PtSnO (space group C2)
functional: ML-r²SCAN
predicted E$_{g}$: 0.00 eV

K$_{5}$InO$_{4}$ (space group Pmmn)
functional: ML-r²SCAN
remark: without LO-TO splitting
highest-frequency Γ mode without LO–TO splitting: 523 cm-1

Cs2LiTaTe4 (space group Fddd)
functional: ML-r²SCAN+rVV10
modulus of rigidity: 5.1 GPa

monolayer SnO/Cu (100)
functional: ML-r²SCAN+rVV10
rigid work of separation: 1.24 J m-2

Ba$_{3}$IrO$_{5}$ (101) surface (space group Pnma), from the bulk band edges
functional: ML-r²SCAN
E$_{vac}$ − E$_{VBM}$: 2.51 eV

melt-quenched amorphous Al$_{0.53}$B$_{0.4}$Mg$_{0.07}$O$_{1.465}$
functional: ML-r²SCAN+rVV10
remark: a learned potential made the glass
Young's modulus: 101 GPa

Er$_{3}$Si$_{5}$ contact to diamond (001)
functional: ML-r²SCAN with HSE06 band edges
remark: this method failed a lab check; 4f levels left out
n-type Schottky barrier height: 4.38 eV

MoO(SO$_{4}$)·6H$_{2}$O (space group P$\bar{1}$)
functional: ML-r²SCAN+U+rVV10
effective mass of holes: 20.8 m₀